Estimated by a model fitted to DFT

Crystal	Method	Remark	Work of separation W_sep [J/m^2]
scheelite-type SrZnF4(001) covered by cubic Ge(100)	ML-predicted r2SCAN+rVV10	-	0.45
cubic SrTe(100) covered by cubic BaS(100)	ML-predicted r2SCAN+rVV10	-	0.89
Ta(110)/HfSi2(111)	ML-predicted r2SCAN+rVV10	this method has passed no lab check, and failed one on pairs that react	4.17
cubic ErSb(100) covered by orthorhombic YSi(001)	ML-predicted r2SCAN+rVV10	-	1.22
cubic BaS(100) covered by tetragonal CoGa3(100)	ML-predicted r2SCAN+rVV10	this method failed a lab check: work of separation	0.9
body-centered tetragonal In(101) covered by cubic Nb3Al2C(100)	ML-predicted r2SCAN+rVV10	-	2.36
cubic Ge(111) covered by orthorhombic RuB2(100)	ML-predicted r2SCAN+rVV10	this method failed a lab check: work of separation	2.22
tetragonal Ta2Si(101) covered by fcc Cu(100)	ML-predicted r2SCAN+rVV10	-	3.91
tetragonal MnIr(110) covered by D022 NbGa3(101)	ML-predicted r2SCAN+rVV10	-	3.89
fluorite-type HgF2(111) covered by hexagonal La(0001)	ML-predicted r2SCAN+rVV10	this method failed a lab check: work of separation	6.45
Ti(0001)/Pd2Si(10−11)	ML-predicted r2SCAN+rVV10	this method has passed no lab check, and failed one on pairs that react	3.99
hexagonal BaAgSb(10-12) covered by cubic MgAg(110)	ML-predicted r2SCAN+rVV10	this method failed a lab check: work of separation	1.24
tetragonal Hf2Si(211) covered by orthorhombic ScGe2(010)	ML-predicted r2SCAN+rVV10	-	3.36
Cmce Ba2PdF6(100) on P4/nmm AgLaOS(001)	ML-predicted r2SCAN+rVV10	-	0.58
tetragonal Cu2HgSiTe4(001) covered by cubic YP(100)	ML-predicted r2SCAN+rVV10	this method failed a lab check: work of separation	0.71
tetragonal NbAs(001) covered by C15 PrMg2(100)	ML-predicted r2SCAN+rVV10	-	2.95